Formula	Symmetry	Theory	r2SCAN-calculated average linear thermal expansivity at T = 300 K [×10⁻⁶ K⁻¹]
Na4 Sc1 Te8	C2/m	ML-r²SCAN, quasi-harmonic to first order	26.4